Estimates, from a fitted model

Columns: ML-estimated Debye temperature [K]; ML-estimated bulk modulus [GPa]
ScGeTe3 is 190 32.0
P213 HfW2S8 is 210 34.5
NbP2 is 600 181
Os2YB2 is 340 214
Er5Bi0.15Sb2.85 is 220 72
PdBiPb is 150 70
C2/m MgBi2Se4 is 190 42.2
CuVLaO is 290 101
NbErSr2O6 is 450 144
Si0.8Te0.2 is 320 47.0
FeNbNaCeO6 is 460 141
Sr2CuTe0.54W0.46O6 is 400 131
I4/mmm Al4Mo2Y is 490 132
Pd0.16Rh0.84 is 440 253
Nb3Pt7 is 320 253
RbTe2S3 is 160 16.4
Cu2.24Ag0.76SbSe4 is 210 59
Sr5Ni2Cu is 180 23.9
CuRh2Se1.6Te2.4 is 190 83
Ir3GdC2 is 310 230
NbNiS is 350 157
LiPd2As2 is 240 95
NdTi2Ga4 is 360 96
CuGe2B2O8 is 540 90
Al2Cu2Ge4PrSe2 is 290 76
Cr4.35Re0.65Si3 is 570 189
Ca0.9225Nd0.3075TaSi3 is 420 110
Rh3Bi4La3 is 200 89
RuBiCa2O6 is 390 122
Bi2CuCr is 150 54
I41/amd Lu0.99Ce0.01PO4 is 490 173
Ir2TiSi is 320 256